ML-DFT-r2SCAN predicts that the (10-1) surface of Sr4Ga2Si5 (P2/m) has a work function Φ of 3.10 eV.